Surrogate-model predictions

Crystal, System, Theory, Binding energy (positive if they attract) (La_Hf(-1) + vanadium_i(+1) → La_Hf–vanadium_i(0)) [eV]
m-hafnium dioxide, La incorporated on the Hf sublattice next to interstitial vanadium, ML-estimated HSE06 hybrid DFT, 0.59